Machine-learning estimates, not calculations

crystal & symmetry & case & functional & remark & result \\
\hline
wurtzite GaN & - & complex formed by a molybdenum atom occupying a gallium lattice site and the lithium interstitial & surrogate HSE06 & - & binding energy (positive if they attract) (Mo_Ga(+1) + Li_i(+1) → Mo_Ga–Li_i(+2)) -0.29 eV \\
3C-SiC & - & calcium hopping between interstitial positions, doubly positive & surrogate r2SCAN & - & migration barrier 2.26 eV \\
MgO & Fm-3m & In on Mg's site next to a vacancy of O & estimated HSE06 & shallow levels aren't counted & transition level above valence band (+2/+1) 2.37 eV \\
β-Si3N4 & P63/m & complex formed by a hafnium atom occupying a silicon lattice site and a tantalum atom occupying a silicon lattice site & estimated HSE06 & - & binding energy (positive if they attract) (Hf_Si(0) + Ta_Si(0) → Hf_Si–Ta_Si(0)) 0.54 eV \\
ferroelectric orthorhombic HfO2 & - & complex formed by a manganese atom occupying a hafnium lattice site and the iron interstitial & surrogate HSE06 & - & binding energy (positive if they attract) (Fermi level at the host's own trapped hole's level) -0.87 eV \\
rutile SnO2 & P42/mnm & C on O's site next to a vacancy of O & surrogate HSE06 & - & binding energy (positive if they attract) (Fermi level at the conduction band's bottom) 1.1 eV \\
diamond-cubic Ge & - & complex formed by barium at a substitutional site and carbon at a substitutional site & surrogate HSE06 & - & binding energy (positive if they attract) (Fermi level at the conduction band's bottom) 1.15 eV \\
alpha-quartz SiO2 & P3221 & complex formed by the carbon interstitial and the hydrogen interstitial & ML-predicted HSE06 & - & binding energy (positive if they attract) (C_i(+2) + H_i(+1) → C_i–H_i(+3)) -1.65 eV \\
α-quartz GeO2 & P3121 & complex formed by a silver atom occupying a germanium lattice site and a calcium atom occupying a germanium lattice site & estimated HSE06 & - & binding energy (positive if they attract) (between neutral defects) 2.17 eV \\
Si2N2O & Cmc21 & I on O's site next to Sr on Si's site & estimated HSE06 & - & binding energy (positive if they attract) (I_O(+1) + Sr_Si(+1) → I_O–Sr_Si(+2)) 2.4 eV \\
Y3Al5O12 & Ia-3d & Co migration by the interstitial mechanism, garnet, charge +1 & ML-r2SCAN & - & migration barrier 0.62 eV \\
α-Al2O3 & - & complex formed by a chlorine atom occupying an oxygen lattice site and the iron interstitial & ML-predicted HSE06 & - & binding energy (positive if they attract) (Cl_O(+1) + Fe_i(+2) → Cl_O–Fe_i(+3)) -0.62 eV \\
BN & F-43m & vacancy of B next to interstitial Mn & surrogate HSE06 & - & binding energy (positive if they attract) (Fermi level at mid-gap) 6.24 eV \\
bixbyite Sc2O3 & - & complex formed by a phosphorus atom occupying a scandium lattice site and a silicon atom occupying a scandium lattice site & ML-predicted HSE06 & - & binding energy (positive if they attract) (P_Sc(-2) + Si_Sc(+1) → P_Sc–Si_Sc(-1)) 1.28 eV \\
rhombohedral perovskite AlLaO3 & - & complex formed by a sulfur atom occupying an oxygen lattice site and a zinc atom occupying a lanthanum lattice site & surrogate HSE06 & - & binding energy (positive if they attract) (S_O(0) + Zn_La(-3) → S_O–Zn_La(-3)) 0.96 eV \\
bromellite (BeO) & - & complex formed by a lithium atom occupying a beryllium lattice site and the chromium interstitial & estimated HSE06 & - & binding energy (positive if they attract) (Fermi level at the valence band's top) 1.7 eV \\